1. CaPt2Al2 intermetallic (space group I4/mmm), (105) slab: ML-RPBE RPBE Ead(CO) -0.8 eV
2. strontium plutonium oxide SrPuO3 (space group Cmcm), (010) slab: an ML model of the study of adsorption in HSE06 (starting from r2SCAN's structures) Ead of H using HSE06 -0.4 eV